* rhombohedral In$_{4}$Si$_{3}$PSe$_{3}$S$_{9}$ [R-3]: ML-HSE06 electronic part of the relative permittivity (ε$_{el}$) 6.0
* hexagonal Mg$_{3}$RuPd$_{2}$In$_{3}$ [P-62m]: ML-HSE06 estimated band gap 0.0 eV
* hexagonal Ca$_{6}$LuCuB$_{3}$Ir$_{3}$ [P-6m2]: ML-HSE06 estimated band gap 0.0 eV
* triclinic AsPS$_{4}$ [P-1], V$_{\mathrm{S}}$ defect: ML-HSE06 (remark: further charges may be stable) (0/-) acceptor level above the valence band 2.6 eV